Output of a DFT surrogate for possibly hypothetical materials (not first-principles results)

Formula  Method  Gibbs energy of GB segregation [eV]
Cu alloyed with Ti (T = 700 K)  ML-r2SCAN  -0.43
Ta alloyed with Na (T = 450 K)  ML-r2SCAN  -1.04